# Properties predicted by machine learning (not first-principles results)

[ML-r2SCAN+rVV10] R-3m KPrO2(0001)/Cmcm ZrSi2(021) stack (remark: this method failed a lab check): ideal work of separation = 0.4 J m-2
[ML-r²SCAN] Zr5MnZn4 (P4/mmm, No. 123): plasma frequency ωp = 2.6 eV
[ML-r²SCAN] CaSr2O3 (P63mc, No. 186): shear elastic modulus = 42 GPa
[ML-r²SCAN] Sr3Cu2O4F2 (I4/mmm, No. 139): CBM effective mass = 1.0 m_0
[ML-r²SCAN] a-Te-W-Nb-O (cation ratio Te:W:Nb = 75:14:11) (remark: a learned potential made the glass): static relative permittivity = 26
[an ML model of a dielectric-dependent hybrid with spin–orbit coupling] Ba0.5Sr0.5Sn0.5Ti0.5O3/KTaO3 heterostructure, pseudomorphic on SrSnO3(001) (remark: this method failed a lab check): valence band offset ΔEv (positive if lower in KTaO3) = -0.2 eV
[ML-HSE06] CsHg2AlTe4 (P3121, No. 152): predicted bandgap energy = 1.8 eV
[ML-r²SCAN] AcTiNbO6 (P312, No. 149) (remark: without LO-TO splitting): maximum zone-center phonon frequency (no LO-TO splitting) = 724 cm-1
[ML-HSE06 with spin–orbit coupling] Al0.75Ga0.25As/In0.375Al0.5Ga0.125As on GaAs(001) (remark: this method failed a lab check): conduction band offset ΔEc (positive if lower in Al0.75Ga0.25As) = -0.1 eV
[ML-r2SCAN+U on a learned potential's paths] BPO3 (Pnma, No. 62), V_B migration, ion charge: 3, path: the easiest: migration barrier = 1.5 eV
[an ML model of the study of a defect (r2SCAN, against HSE06's band edges)] GaAs (F-43m), Fe on Ga's site (remark: further charges may be stable): energy of formation of the defect with the Fermi energy at the gap centre, in the growth limit that favours it = 0.9 eV
[ML-r2SCAN with HSE06 band edges] TaPd2/InGaAs2(001) Schottky junction (remark: this method failed a lab check): Schottky barrier to the conduction band = 0.0 eV